Neither calculated nor measured, every value below is a machine-learned model's estimate of what the named method would find. Some random noise has been added.

In this work, the pairing energy (neutral pair from neutral constituents, isolated defects minus complex) for the Ga_Ge-Nb_i associate in zinc-blende SiGe (F-43m, #216, chemically ordered alloy) at the ML-estimated hybrid DFT (HSE06) level is 1.4 eV.
For Hf on Ge's site next to interstitial vanadium in zinc-blende SiGe (F-43m, an ordered alloy), the ML-estimated hybrid DFT (HSE06) binding energy (positive if they attract) (between neutral defects) is about 1.34 eV.
The binding energy (positive if they attract) (between neutral defects) that ML-estimated hybrid DFT (HSE06) assigns to a complex of a N substitutional and a Ca substitutional (N_Si–Ca_Si) in silicon is 2.99 eV.
Next is the B_{Ge}–Al_{i} center in diamond-cubic Ge, where ML-estimated hybrid DFT (HSE06) puts the binding energy E_b for neutral pair from neutral constituents (energy cost of separating the pair) at 1.1 eV.
With the ML-estimated hybrid DFT (HSE06) functional, the binding energy (positive if they attract) (between neutral defects) for Ca on Si's site next to Ga on Si's site in diamond cubic Si (Fd-3m) works out to about 0.9 eV.
Result for a vacancy decorated with one S and three Bi on adjacent substitutional sites in diamond-cubic Ge (remark: all defects neutral), ML-estimated hybrid DFT (HSE06) level, total binding energy: 6.8 eV.
In ML-estimated hybrid DFT (HSE06), the incremental interstitial binding energy associated with diamond-cubic germanium (Fd-3m, #227) containing Mo at an interstitial site attached to the As3V complex (remark: all defects neutral) is 2.5 eV.
Method: ML-estimated hybrid DFT (HSE06); property: binding energy (positive if they attract) (between neutral defects); structure: interstitial H next to interstitial Pd in zinc-blende SiGe (F-43m, an ordered alloy); value: 1.1 eV.
Using ML-estimated hybrid DFT (HSE06), we find that the association energy (positive = bound) for neutral defects for the complex formed by a Sb atom occupying a Ge lattice site and an interstitial H atom in zinc-blende Si0.5Ge0.5 (ordered mixed crystal) is 0.2 eV.
Using ML-estimated hybrid DFT (HSE06), we find that the association energy for neutral defects (isolated defects minus complex) for the fluorine-sodium pair (F_Si–Na_i) in Si-I is about 2.2 eV.
The value we adopt for the ML-estimated hybrid DFT (HSE06) trap binding energy (last interstitial only, all species neutral, positive if trapped) of one B atom in an interstitial position bound to a vacant site bordered by two Sb in substitutional positions in Si-I is 6.5 eV.
What does ML-estimated hybrid DFT (HSE06) give for the interstitial trapping energy of a single B interstitial added to a single Al3V defect in Ge (remark: all defects neutral)? 5.0 eV.
The entry for an interstitial vanadium atom neighboring a tantalum substitutional in diamond-cubic germanium (Fd-3m) records the ML-estimated hybrid DFT (HSE06) E_b (neutral defects, energy cost of separating the pair) as about 2.2 eV.
Note on Nb on Si's site next to interstitial Cu in zinc-blende SiGe (F-43m, an ordered alloy): E<sub>bind</sub> (neutral pair from neutral constituents, positive = bound) with ML-estimated hybrid DFT (HSE06) is about 2.37 eV.
For the Ru_Ge-Br_Si associate in zincblende SiGe (ordered alloy phase), we find the ML-estimated hybrid DFT (HSE06) complex binding energy for neutral defects (energy released on pairing) to be about 1.7 eV.
